- TiAl2/Ga2AsSb(110): ML-r²SCAN γ_int 1.0 J/m²
- NbW2Mo3 in P-1: ML-r²SCAN bulk elastic modulus 271 GPa
- aluminum (Al) in Fm-3m, Ru in dilute solid solution: ML-r²SCAN E_sol relative to the pure solute element -1.8 eV
- Ca2IrBi in P4/mmm: ML-HSE estimated Eg 0.0 eV
- Ti2AlN in R3m: ML-r²SCAN shear modulus G 129 GPa
- VNiRuAl in F-43m: ML-r2SCAN, from the Fermi surface mean free-carrier plasma frequency ωpl 1.2 eV
- Ta12Co5Ni3Ru in P63/mmc: ML-r2SCAN+rVV10 shear modulus G 98 GPa
- La–Ge–As glass (29 at.% La, 17 at.% Ge and 54 at.% As): ML-r2SCAN+rVV10 (remark: a learned potential made the glass) ρ 5.8 g/cm3
- CsLuRuH6 in F-43m: ML-HSE estimated Eg 3.7 eV
- In2Co2Se5 in C2/c: ML-r2SCAN+rVV10 ΔHf -0.4 eV atom⁻¹
- monolayer SnS2/Hf(0001): ML-r2SCAN+rVV10 with HSE06 band edges (remark: this method failed a lab check) Schottky barrier height for electrons 1.1 eV
- junction between BaHf0.75Ti0.25O3 and LaScO3, pseudomorphic on SrHf0.25Ti0.75O3(001): an ML model of a dielectric-dependent hybrid + spin-orbit coupling (remark: this method failed a lab check) CBO (LaScO3 − BaHf0.75Ti0.25O3) 1.9 eV